Surrogate-model predictions

{"formula": "monoclinic NbSe₃(001) covered by bct In(001)", "xc": "estimated r2SCAN+rVV10", "work of separation W_sep [J/m²]": 0.6}
{"formula": "P-6m2 MoC(11-20) on R-3m B(01-12)", "xc": "estimated r2SCAN+rVV10", "remark": "this method failed a lab check: work of separation", "work of separation W_sep [J/m²]": 4.5}
{"formula": "Fd-3m LiZn(100) on Fm-3m ZrN(100)", "xc": "estimated r2SCAN+rVV10", "work of separation W_sep [J/m²]": 1.7}
{"formula": "cubic Si(110) covered by trigonal MgBr₂(0001)", "xc": "estimated r2SCAN+rVV10", "work of separation W_sep [J/m²]": 0.2}
{"formula": "rhombohedral LaAlO₃(01-12) covered by rhombohedral NiS(11-20)", "xc": "estimated r2SCAN+rVV10", "remark": "this method failed a lab check: work of separation", "work of separation W_sep [J/m²]": 1.1}
{"formula": "cubic ScNiSb(110) covered by tetragonal SrGa₄(101)", "xc": "estimated r2SCAN+rVV10", "remark": "this method failed a lab check: work of separation", "work of separation W_sep [J/m²]": 1.8}
{"formula": "FeB-type TiB(210) covered by rock-salt NbN(100)", "xc": "estimated r2SCAN+rVV10", "work of separation W_sep [J/m²]": 4.1}
{"formula": "Fm-3m PrH2(111) on I4/mmm Sm2O2Te(101)", "xc": "estimated r2SCAN+rVV10", "remark": "this method failed a lab check: work of separation", "work of separation W_sep [J/m²]": 1.2}
{"formula": "Ca(001) on BeAl2O4(100) (olivine structure)", "xc": "estimated r2SCAN+rVV10", "remark": "this method failed a lab check: a work of adhesion's change between two substrates", "work of separation W_sep [J/m²]": 1.8}
{"formula": "cubic YPt₃(100) covered by tetragonal Sr₂Nb₅O₉(001)", "xc": "estimated r2SCAN+rVV10", "work of separation W_sep [J/m²]": 2.6}
{"formula": "A15 Nb₃Au(110) covered by Mn5Si3-type Ti₅Si₃(10-10)", "xc": "estimated r2SCAN+rVV10", "work of separation W_sep [J/m²]": 4.8}
{"formula": "Fm-3m Rh2P(100) on I4/m Ba2CaWO6(110)", "xc": "estimated r2SCAN+rVV10", "remark": "this method failed a lab check: work of separation", "work of separation W_sep [J/m²]": 1.7}
{"formula": "Pm-3m TbZn(111) on I4/mcm Hf2Si(101)", "xc": "estimated r2SCAN+rVV10", "work of separation W_sep [J/m²]": 2.8}
{"formula": "P63/mmc Re(0001) on P4/mmm FeNi(101)", "xc": "estimated r2SCAN+rVV10", "work of separation W_sep [J/m²]": 4.9}
{"formula": "P-3m1 Ti2O(10-10) on Pnma TlF3(010)", "xc": "estimated r2SCAN+rVV10", "remark": "this method failed a lab check: work of separation", "work of separation W_sep [J/m²]": 8.2}
{"formula": "Pbcn Mo2C(010) on P-31m SrSb2O6(10-11)", "xc": "estimated r2SCAN+rVV10", "remark": "this method failed a lab check: work of separation", "work of separation W_sep [J/m²]": 2.9}
{"formula": "P42/mnm TiO2(110) on R-3m TlBiS2(0001)", "xc": "estimated r2SCAN+rVV10", "work of separation W_sep [J/m²]": 0.3}
{"formula": "trigonal Ac₂O₃(01-11) covered by rhombohedral Sb₂TeSe₂(0001)", "xc": "estimated r2SCAN+rVV10", "work of separation W_sep [J/m²]": 0.7}
{"formula": "tetragonal Cu₂CdSiTe₄(110) covered by tetragonal RuIn₃(001)", "xc": "estimated r2SCAN+rVV10", "work of separation W_sep [J/m²]": 1.2}
{"formula": "orthorhombic Na₂PtO₂(011) covered by orthorhombic Ag₃Sn(100)", "xc": "estimated r2SCAN+rVV10", "remark": "this method failed a lab check: work of separation", "work of separation W_sep [J/m²]": 0.7}
{"formula": "cubic ScAl₃(100) covered by tetragonal Mo₂N(100)", "xc": "estimated r2SCAN+rVV10", "work of separation W_sep [J/m²]": 3.8}
{"formula": "Pb(111) on N-ended Ti3AlN(111) (antiperovskite structure)", "xc": "estimated r2SCAN+rVV10", "remark": "this method has passed no lab check, and failed one on pairs that react", "work of separation W_sep [J/m²]": 1.3}
{"formula": "Pnnm CrB4(101) on P4/nmm BiOCl(001)", "xc": "estimated r2SCAN+rVV10", "remark": "this method failed a lab check: work of separation", "work of separation W_sep [J/m²]": 0.7}
{"formula": "rhombohedral NaErS₂(0001) covered by cubic AlAs(110)", "xc": "estimated r2SCAN+rVV10", "work of separation W_sep [J/m²]": 0.2}